Q: What does ML-r2SCAN+rVV10 give for chalcopyrite silver gallium ditelluride?
A: The lattice contribution to the thermal conductivity at room temperature (directional average, single isotope per element, r2SCAN + BTE) is 1.6 W m⁻¹ K⁻¹.

Q: What does ML-DFT (r2SCAN) give for triclinic Sc2GeO4(CO3) (P-1, triclinic) (at 300 K)?
A: The monoisotopic lattice thermal conductivity is 5 W m⁻¹ K⁻¹.

Task: estimate the ML-DFT (r2SCAN) result for cubic strontium zirconium tin oxide Sr2ZrSnO6 (Fm-3m, cubic) (at 300 K).
Answer: monoisotopic lattice thermal conductivity 4 W m⁻¹ K⁻¹

Q: What does ML-r2SCAN+rVV10 give for orthorhombic erbium copper sulfide ErCuS2 (Pnma, orthorhombic) (at 300 K)?
A: The monoisotopic lattice thermal conductivity is 2.1 W m⁻¹ K⁻¹.